crystal & method & remark & energy of formation per atom [eV/atom] \\
\hline
non-crystalline As$_{80}$Sb$_{20}$ & ML-r2SCAN+D3 & a learned potential made the glass & 0.03 \\
amorphous Ge30Sb8Ga12Te50 & ML-r2SCAN+D3 & a learned potential made the glass & -0.03 \\
non-crystalline 64TiO$_{2}$-16.3La$_{2}$O$_{3}$-19.8SiO$_{2}$ (mol%) & ML-DFT (r2SCAN) & a learned potential made the glass & -3.18 \\
non-crystalline 48.1SiO$_{2}$-22.5MgO-22.5SrO-7Sc$_{2}$O$_{3}$ (mol%) & ML-DFT (r2SCAN) & a learned potential made the glass & -3.15 \\
non-crystalline 89.5SiO$_{2}$·6.1Al$_{2}$O$_{3}$·4.4La$_{2}$O$_{3}$ & ML-DFT (r2SCAN) & a learned potential made the glass & -3.00 \\
non-crystalline Si$_{0.84}$Ti$_{0.1}$La$_{0.06}$O$_{1.384}$N$_{0.39}$ & ML-DFT (r2SCAN) & a learned potential made the glass & -2.50 \\
non-crystalline Sr$_{0.57}$Si$_{0.37}$Al$_{0.06}$O$_{0.79}$N$_{0.407}$ & ML-DFT (r2SCAN) & a learned potential made the glass & -2.43 \\
non-crystalline As$_{57}$Sb$_{8}$Te$_{35}$ & ML-r2SCAN+D3 & a learned potential made the glass & 0.11 \\
non-crystalline Ga$_{56}$As$_{44}$ & ML-r2SCAN+D3 & a learned potential made the glass & -0.41 \\
non-crystalline Ga$_{24}$Ge$_{5}$Si$_{11}$S$_{60}$ & ML-r2SCAN+D3 & a learned potential made the glass & -0.61 \\
non-crystalline 83.7SiO$_{2}$-14Sc$_{2}$O$_{3}$-2.3Al$_{2}$O$_{3}$ (mol%) & ML-DFT (r2SCAN) & a learned potential made the glass & -3.07 \\
non-crystalline Ga$_{28}$Si$_{30}$As$_{4}$S$_{38}$ & ML-r2SCAN+D3 & a learned potential made the glass & -0.39 \\
non-crystalline Si$_{0.87}$Sc$_{0.13}$O$_{1.267}$N$_{0.445}$ & ML-DFT (r2SCAN) & a learned potential made the glass & -2.43 \\
non-crystalline 66.7SiO$_{2}$-24.7La$_{2}$O$_{3}$-8.7Sc$_{2}$O$_{3}$ (mol%) & ML-DFT (r2SCAN) & a learned potential made the glass & -3.36 \\
non-crystalline Si$_{9}$As$_{14}$Se$_{65}$S$_{12}$ & ML-r2SCAN+D3 & a learned potential made the glass & -0.10 \\
non-crystalline Si$_{0.85}$Mg$_{0.15}$O$_{1.19}$N$_{0.44}$ & ML-DFT (r2SCAN) & a learned potential made the glass & -2.33 \\
non-crystalline Sb$_{37}$Te$_{63}$ & ML-r2SCAN+D3 & a learned potential made the glass & 0.00 \\
non-crystalline Si$_{0.64}$Ta$_{0.24}$La$_{0.12}$O$_{1.254}$N$_{0.537}$ & ML-DFT (r2SCAN) & a learned potential made the glass & -2.38 \\
non-crystalline 37.2Al$_{2}$O$_{3}$-17.8Y$_{2}$O$_{3}$-26.4SiO$_{2}$-18.6SrO (mol%) & ML-DFT (r2SCAN) & a learned potential made the glass & -3.30 \\
non-crystalline 29La$_{2}$O$_{3}$-59.4SiO$_{2}$-11.6MgO (mol%) & ML-DFT (r2SCAN) & a learned potential made the glass & -3.34 \\
non-crystalline Ge$_{28}$Sb$_{14}$S$_{58}$ & ML-r2SCAN+D3 & a learned potential made the glass & -0.22 \\
non-crystalline 60Ga$_{2}$O$_{3}$·33La$_{2}$O$_{3}$·7Al$_{2}$O$_{3}$ & ML-DFT (r2SCAN) & a learned potential made the glass & -2.79 \\
non-crystalline Ga$_{7}$Ge$_{8}$Te$_{20}$S$_{65}$ & ML-r2SCAN+D3 & a learned potential made the glass & -0.11 \\
non-crystalline Si$_{36}$Sb$_{5}$Se$_{41}$S$_{18}$ & ML-r2SCAN+D3 & a learned potential made the glass & -0.37 \\